Learned estimates of DFT results for known or invented materials.

ML-r²SCAN+rVV10 gives amorphous Ge31P13Se37Te19 (remark: a learned potential made the glass) a formation energy of -0.04 eV/atom.
ML-r2SCAN predicts that Mo52Si32Ta16 metallic glass (remark: a learned potential made the glass) has a formation energy of -0.13 eV/atom.
ML-r²SCAN+rVV10 gives a-Al2O3-HfO2 (molar ratio 49.3:50.7) (remark: a learned potential made the glass) a formation energy of -3.41 eV/atom.
ML-r2SCAN gives Fe68Hf21B11 metallic glass (remark: a learned potential made the glass) a formation energy of 0.00 eV/atom.
ML-r²SCAN+rVV10 gives a-B41N25Zn20C14 (density 2.394 g/cm³) (remark: a learned potential made the glass) a formation energy of -0.31 eV/atom.
ML-r²SCAN+rVV10 gives amorphous As7S36Te54Si3 (remark: a learned potential made the glass) a formation energy of 0.05 eV/atom.
ML-r²SCAN+rVV10 predicts that a-HfO2-ZrO2-BaO (molar ratio 63:29:8) (remark: a learned potential made the glass) has a formation energy of -3.69 eV/atom.
ML-r2SCAN predicts that Zr42Pd33Ti14Mg11 metallic glass (remark: a learned potential made the glass) has a formation energy of -0.34 eV/atom.
ML-r2SCAN gives a-B43Mo24W17Ta16 (remark: a learned potential made the glass) a formation energy of -0.12 eV/atom.
ML-r²SCAN+rVV10 predicts that a-Te61As17Si14Ge8 (remark: a learned potential made the glass) has a formation energy of 0.06 eV/atom.
ML-r²SCAN+rVV10 gives a-Nb2O5-PbO (molar ratio 65.3:34.7) (remark: a learned potential made the glass) a formation energy of -2.66 eV/atom.
ML-r²SCAN+rVV10 predicts that a-ZnO-GeO2-WO3-In2O3 (molar ratio 31.5:30.4:29.3:8.7) (remark: a learned potential made the glass) has a formation energy of -1.90 eV/atom.
ML-r2SCAN predicts that Co77W18Mo5 metallic glass (remark: a learned potential made the glass) has a formation energy of 0.24 eV/atom.
ML-r²SCAN+rVV10 gives a-Bi57Si37Te6 (remark: a learned potential made the glass) a formation energy of 0.15 eV/atom.
ML-r²SCAN+rVV10 predicts that amorphous Se57P43 (remark: a learned potential made the glass) has a formation energy of 0.02 eV/atom.
ML-r²SCAN+rVV10 gives amorphous Si74C15N11 at 1.543 g/cm³ (remark: a learned potential made the glass) a formation energy of 0.27 eV/atom.